Output of a DFT surrogate for real and hypothetical materials:

When tetragonal BaSrTe2 [P4/mmm, #123] is calculated with ML-DFT (r2SCAN), the εs is 11.7.

We ran ML-DFT (r2SCAN) on orthorhombic Sr2Ca5MgZn7 [Imm2, #44] and found that its predicted electronic band gap is 0.00 eV.

We ran ML-DFT (PBEsol) on Hf2MoAl3 [P63/mmc] and found that its electron-phonon resistivity at 300 K is 48 uOhm cm.

When monoclinic Na2HgGe2S6 [Cc, #9] is calculated with ML-r2SCAN+rVV10, the effective mass of a hole (m*h) is 1.98 m0.

We ran ML-DFT (r2SCAN) on the (100) facet of cubic NiPuSe [P2_13, #198] and found that its work function is 3.40 eV.

We ran ML-HSE06 on a learned potential's paths on Pb interstitial migration in rhombohedral PbPtO3 [R-3, #148] (ion charge: 2, path: the easiest) and found that its barrier height for migration is 0.49 eV.

We ran ML-DD-RSH-CAM on interstitial H in PbTi3O7 [P21/m] (remark: further charges may be stable) and found that its trap level Et − Ev (0/1-) is 3.78 eV.

When Cu(111) [Fm-3m] on top of Mg3P2O8(011) [P2_1/c] is calculated with ML-r2SCAN+rVV10 (remark: this method failed a lab check), the work of separation W_sep is 0.48 J/m2.

When amorphous Si77Al23 oxynitride with 13% N is calculated with ML-r2SCAN+rVV10 (remark: a learned potential made the glass), the ΔEf is -2.70 eV per atom.

We ran ML-r2SCAN+rVV10 on amorphous Si93Al7 oxynitride with 64% N (remark: a learned potential made the glass) and found that its mass density (ρ) is 2.88 g/cm³.

When the (10-1) surface of Pr2Ni2O5 [Pm] is calculated with ML-DFT (r2SCAN) (remark: 4f levels left out), the E_vac − E_VBM is 4.24 eV.

When amorphous 42.9La2O3·57.1SrO is calculated with ML-r2SCAN+rVV10 (remark: a learned potential made the glass), the modulus of elasticity in tension is 61 GPa.